Output of a DFT surrogate for materials that may not exist (not simulated directly)

SnV3N2 (space group P6_3/mmc), (10-10) slab
functional: an ML model of the study of adsorption in HSE06 (starting from r2SCAN's structures)
adsorption energy E_ads of H at the HSE06 level: -0.3 eV

Al2Sr3 (space group Cmmm), (511) slab
functional: ML-RPBE
OH adsorption energy (RPBE): -2.1 eV

BiNiYO (space group P4/nmm), (001) slab
functional: ML-RPBE
RPBE adsorption energy of H: -0.5 eV

Tb2SbN (space group P4/nmm), (001) slab
functional: ML-RPBE
RPBE adsorption energy of O: 0.0 eV

Ga5Co (space group Cmmm), (010) surface
functional: ML-r2SCAN
Ead of H using r²SCAN: 0.0 eV

Al2Cu3 (space group R-3m), (0001) slab
functional: ML-RPBE
RPBE adsorption energy of S: -1.0 eV

Ca4BV2 (space group Cmcm), (130) slab
functional: ML-r2SCAN
Ead of O using r²SCAN: -3.2 eV

Zr2NbC2 (space group C2/c), (10-1) surface
functional: ML-RPBE
CO adsorption energy (RPBE): -3.4 eV